Ba₂LaBiO₆ [C2/m], substitutional Sn impurity at the Bi site (Sn_Bi), at the defect's most favorable μ limit by ML-r²SCAN with HSE06 band edges (remark: further charges may be stable) => formation energy with the Fermi level at midgap 0.4 eV
Al2Te5 [C2/m], F on Te's site, in the growth that favours it most by ML-r²SCAN+rVV10 with HSE06 band edges (remark: further charges may be stable) => formation energy with the Fermi level at midgap 1.3 eV
CrAsS3 [C2/m], Cr vacancy, in the growth that favours it most by ML-r²SCAN+rVV10 with HSE06 band edges (remark: further charges may be stable) => formation energy with the Fermi level at midgap 1.2 eV
Y₃ScO₆ [Ia3̄], missing Sc atom (v_Sc), at the defect's most favorable μ limit by ML-r²SCAN with HSE06 band edges (remark: further charges may be stable) => formation energy with the Fermi level at midgap 2.5 eV
Cu2ZnSiSe2S2 [C2], Cr on Cu's site by an ML model of the study of a defect (r²SCAN, against HSE06's band edges) (remark: further charges may be stable) => ΔH_f of the defect at E_F = E_VBM + E_g/2 in its most favorable growth limit 1.7 eV
CaSc2S4 [Cmcm], Sc vacancy, in the growth that favours it most by ML-r²SCAN with HSE06 band edges (remark: further charges may be stable) => formation energy with the Fermi level at midgap 2.0 eV
AgCd2GaS4 [I-42m], In on Cd's site, in the growth that favours it most by ML-r²SCAN with HSE06 band edges (remark: further charges may be stable) => formation energy with the Fermi level at midgap -0.1 eV
CdV2O6 [C2/m], N on O's site, in the growth that favours it most by ML-r²SCAN with HSE06 band edges (remark: further charges may be stable) => formation energy with the Fermi level at midgap 3.7 eV
Ni₂GaAlS₅ [C2/m], Ga on the Ni site (Ga_Ni), at the defect's most favorable μ limit by ML-r²SCAN with HSE06 band edges (remark: further charges may be stable) => formation energy with the Fermi level at midgap 0.6 eV
FrLiZnS2 [I-4m2], F on S's site, in the growth that favours it most by ML-r²SCAN+rVV10 with HSE06 band edges (remark: further charges may be stable) => formation energy with the Fermi level at midgap 1.1 eV
K₃SbSeS₃ [Cmc2₁], interstitial H atom (Hᵢ) by an ML model of the study of a defect (r²SCAN, against HSE06's band edges) (remark: further charges may be stable) => ΔH_f of the defect at E_F = E_VBM + E_g/2 in its most favorable growth limit 1.3 eV
ScInTe₃ [Cmc2₁], substitutional Zn impurity at the In site (Zn_In), at the defect's most favorable μ limit by ML-r²SCAN+rVV10 with HSE06 band edges (remark: further charges may be stable) => formation energy with the Fermi level at midgap 0.1 eV